Every entry in this file is a machine-learned estimate of what the listed functional would return, not a calculated or measured result. Some random noise has been added.

ML-predicted HSE06 predicts the binding energy Eb for neutral pair from neutral constituents (energy cost of separating the pair) for Sr on W's site next to interstitial Pd in 2H-WS2 (P63/mmc) to be about 1.86 eV.
When a Ge-for-Ca substitution paired with a Ba-for-Ca substitution (Ge<sub>Ca</sub>–Ba<sub>Ca</sub>) in cubic CaF<sub>2</sub> is treated with ML-predicted HSE06, the E<sub>bind</sub> (neutral defects, energy released on pairing) is 1.1 eV.
Property: interfacial work of separation (both surfaces relaxed, impurity retained by the one that binds it more strongly); system: Pd(111)/BaO-terminated BaSnO3(001) (cubic perovskite structure) with F at a dose of 6.9e14 cm^-2 between film and substrate (remark: this method failed a lab check: a work of adhesion's change between two substrates); ML-predicted r2SCAN+rVV10 value: 1.0 J/m².
For the pair binding energy (> 0 is attractive) for neutral defects of a defect pair of germanium-site titanium and an interstitial vanadium atom in tetragonal GeO2, ML-predicted HSE06 yields 1.0 eV.
The table lists the ML-predicted HSE06 pair binding energy (neutral defects, positive means attraction) for the Mo_Si–H_Si center in Si as 2.6 eV.
We report the ML-predicted HSE06 pair binding energy for neutral defects (positive = bound) for a nearest-neighbor Au<sub>Si</sub>–Na<sub>i</sub> pair in Si as 1.5 eV.
Density functional theory with ML-predicted HSE06 puts the pairing energy (neutral defects, isolated defects minus complex) for a nearest-neighbor Te_{Si}–Cu_{i} pair in Si at 0.1 eV.
Going by ML-predicted r²SCAN, the dopant segregation energy for a single Sn atom replacing Si at the junction of amorphous ErLaO3 and Si(001) (remark: an idealized interface; a learned potential made the glass) should be 0.4 eV.
The bulk-to-interface transfer energy (dopant energy at the best interface site minus that in the semiconductor) for an extra S atom between lattice sites sitting between the Ni2Si film and the Ge(111) surface (remark: an idealized interface), according to ML-predicted r²SCAN, is about -2.02 eV.
The relaxed separation energy per unit area that ML-predicted r²SCAN assigns to a layer of Pd(001) on a substrate of CdF2(111) (fluorite structure) with 6.4e14 S atoms per square centimetre sandwiched between them (remark: not checked against measurements) is 0.3 J/m².
The relaxed adhesion energy (work per area to split the interface, minimized over which surface keeps the impurity) obtained with ML-predicted r2SCAN+rVV10 for the Cu3Au(111)/IrO2(101) (rutile structure) interface with O at a dose of 9.2e14 cm^-2 (remark: this method has passed no lab check, and failed one on pairs that react) is 2.31 J/m².
Estimated binding energy for neutral defects (positive if bound) for a Se–Mo defect pair (Se$_{\mathrm{Ge}}$–Mo$_{\mathrm{i}}$) in Ge (ML-predicted HSE06): 1.55 eV.
